## Nb3Pd2 (P4/mmm)
ML-r2SCAN meta-GGA results
B/G: 3.60

## Mg4RhAu (C2/m), neutral vacancy on the Au sublattice, Au-rich
ML-r2SCAN meta-GGA results
E_f (unrelaxed): 1.89 eV

## Ti5Be6Pd3Rh (P4mm)
ML-r2SCAN meta-GGA results
largest principal plasma frequency: 3.18 eV

## LaIrSn3 (I4mm)
ML-r2SCAN meta-GGA results
hyperbolic window width: 0.000 eV

## CaSnS2F (Cm)
ML-r2SCAN+rVV10 results
cohesive energy including spin-orbit coupling: 4.43 eV/atom

## SnS(100) deposited on Ir4Si5(10-1)
ML-r2SCAN+rVV10 results
shortest nearest-neighbor distance across the interface: 2.24 Å

## LiGd3Mg3Zn2 (P1)
ML-r2SCAN meta-GGA results
energy of the lowest-lying plasmon: 11.9 eV

## Ti3Cu2Ni2As6O25 (P1)
ML-r2SCAN+U shifted to the HSE06 gap results
photon energy at which the direct absorption coefficient reaches 1 μm⁻¹: 3.79 eV